Machine-learning estimates, not calculations

ML-predicted r2SCAN+rVV10 gives C2/m TaAs2(20-1) on Fd-3m MgCu2(100) a W_sep of 2.2 J m-2.